These calculated values have been blurred a little, so none is exact

HfO2 (Pca21), interstitial H beside N substituting for O by approximate HSE06 => binding energy of the complex formed via N_O(+1) + H_i(+1) → N_O–H_i(+2) 0.47 eV